At the ML-HSE06 level, ZnCd2Te2I2 [C2, no. 5] shows an estimated VBM–CBM gap of 2.39 eV.
At the ML-r2SCAN level, In3Zn2IrMg3 [P-62m, no. 189] shows a plasma energy ħω_p of 5.09 eV.
According to ML-r2SCAN+rVV10, Pt3Cu2K2S8 [C2221, no. 20] has a bulk modulus K of 38.7 GPa.
According to ML-r2SCAN+rVV10 with HSE06 band edges, the Cu (110)/1L-SnS2 contact (remark: this method failed a lab check) has a ΦBn of 0.56 eV.
According to ML-r2SCAN, crystalline AlNb on amorphous Al2O3, interfacial oxygen 2 nm⁻² (remark: a learned potential made the glass; this method failed a lab check) has an eWF of 3.95 eV.
According to ML-r2SCAN, the Mo4MgCaO14(001) surface [P-1, no. 2] has an ionization potential of 8.38 eV.
According to ML-HSE06, the ordered Hg0.25Cd0.75S(211) surface [Pbcm, no. 57] (from the bulk band edges) has an ionization potential of 6.50 eV.
According to ML-r2SCAN with HSE06's shift, amorphous Y57Ta31Si8La4 oxide (remark: a learned potential made the glass; this method failed a lab check) has an estimated optical band gap (Tauc) of 5.13 eV.
At the ML-r2SCAN+rVV10 level, Rb4OI2 [I4/mmm, no. 139] shows an estimated VBM–CBM gap of 1.12 eV.
According to ML-r2SCAN, YInRh4O12 [P1] has a formation energy per atom of -1.38 eV per atom.
According to ML-HSE06 with spin–orbit coupling, In0.1875Al0.625Ga0.1875As/Al0.4375Ga0.5625As0.75P0.25 on InP(001) (remark: this method failed a lab check) has a valence-band edge of the first layer above that of the second layer of -0.14 eV.
According to ML-r2SCAN, the AlCu2Li4Si2BS10(310) surface [P2221, no. 17] has an ionization potential of 4.91 eV.
According to ML-r2SCAN with HSE06's shift, amorphous TeO2-SiO2-TiO2 (molar ratio 44:37:19) (remark: a learned potential made the glass; this method failed a lab check) has an estimated optical band gap (Tauc) of 3.81 eV.
At the ML-r2SCAN+rVV10 level, amorphous Te33Si27Ti25P15 (remark: a learned potential made the glass) shows a gravimetric density of 4.39 g/cm^3.
According to ML-HSE06, Cs2Se2O8 [P21/c, no. 14] has an ε∞ of 2.39.
At the ML-r2SCAN+rVV10 level, amorphous HfO2-Al2O3-TiO2 (molar ratio 54.4:18.3:27.2) (remark: a learned potential made the glass) shows a modulus of elasticity of 147 GPa.
At the ML-r2SCAN level, NiPSe [P213, no. 198] shows a modulus of elasticity in shear of 69 GPa.
According to ML-HSE06 with spin–orbit coupling, Hf12O23 [P1, no. 1] has an electron effective mass m* of 4.7 m_e.
According to ML-r2SCAN+U, Sn2Co2CuO8 [Imm2, no. 44] has a modulus of elasticity in shear of 64 GPa.
According to ML-r2SCAN, ScC [Fm-3m] has a direction-averaged coefficient of linear thermal expansion (CLTE) at 300 K of 7.8 ppm/K.
According to ML-r2SCAN+rVV10, Si4BC4P [R3m] has a modulus of elasticity in shear of 191 GPa.
According to ML-r2SCAN+rVV10, Ge15P20H20C5O4 [Pca21, no. 29] has a hole eff. mass of 1.94 m_e.
According to ML-r2SCAN with HSE06 band edges, a C_i center in TaAgCs2TeS3 [Cc, no. 9] (in the growth that favours it most) (remark: further charges may be stable) has a formation energy with the Fermi level at midgap of 4.30 eV.
At the ML-r2SCAN level, Zr10Gd3SrN14 [P-3m1, no. 164] shows an estimated VBM–CBM gap of 0.00 eV.
According to ML-HSE06, GaScSr2S5 [Cmc21, no. 36] has a formation energy per atom of -1.91 eV per atom.
According to ML-r2SCAN with HSE06 band edges, a F_O center in octalithium plumbate (Li8PbO6) [R-3, no. 148] (remark: further charges may be stable) has a trap level Et − Ev (0/−) of 3.37 eV.
According to an ML model of the study of adsorption in HSE06 (starting from r2SCAN's structures), the Al13O20(111) surface [C2/m, no. 12] has an energy of adsorption of CO from the Heyd–Scuseria–Ernzerhof (HSE06) functional of -1.32 eV.
According to ML-PBEsol, La2AlZn3Co [C2/m] has a modulus of elasticity in shear of 28.5 GPa.
According to ML-r2SCAN, Mg5Al6Si2Ag [Pmmm, no. 47] has a bulk modulus K of 70 GPa.
At the ML-r2SCAN level, the In2GaP3(110) surface [Cmc21, no. 36] shows an ionization potential of 5.51 eV.
At the ML-r2SCAN level, the Zn2SrCdO2Se2(11-20) surface [P3m1, no. 156] (from the bulk band edges) shows an ionization potential of 5.16 eV.
According to ML-HSE06, a V_Cu center in Zn2Cu2Ca3As4 [P-3m1, no. 164] (remark: further charges may be stable) has a trap level Et − Ev (0/−) of 0.01 eV.